Estimated by a model fitted to DFT

compound	symmetry	case	method	remark	result
wurtzite GaN	P63mc	complex of a vacancy left by a missing N atom and the Cl_N substitutional defect at nearest-neighbour separation	ML-estimated HSE06	shallow levels aren't counted	depth of the +2/+1 level below the CBM 0.96 eV
Hf0.5Zr0.5O2 in hafnia's polar orthorhombic form, with Hf and Zr in alternate (001) planes	-	nearest-neighbour configuration of Ba on the Hf sublattice and one Re atom in place of a host Zr atom	surrogate HSE06	shallow levels aren't counted	+1/0 level below the conduction band minimum 2.76 eV
hexagonal GeO2	-	Zn_Ge-Zr_Ge complex	surrogate HSE06	shallow levels aren't counted	transition level below conduction band (0/-1) 3.3 eV
wurtzite AlN	-	single Ti atom replacing Al and As occupying one N site side by side	surrogate HSE06	shallow levels aren't counted	+4/+3 transition level relative to the CBM (downward) 5.57 eV
zinc-blende BAs	-	Ti_B substitution paired with interstitial H	estimated HSE06	shallow levels aren't counted	depth of the 0/-1 level below the CBM 0.06 eV
bixbyite In2O3	-	Ge replacing an In atom paired with a Co interstitial	ML-estimated HSE06	shallow levels aren't counted	+3/+2 level below the conduction band minimum 0.97 eV
m-HfO2	-	fluorine atom occupying an oxygen site paired with an extra, interstitial chromium atom	ML-HSE06	shallow levels aren't counted	+3/+2 thermodynamic level below the CBM 3.15 eV
α-quartz SiO2	-	Al atom occupying a Si site paired with interstitial Li	surrogate HSE06	shallow levels aren't counted	E_C − ε(+1/0) 7.47 eV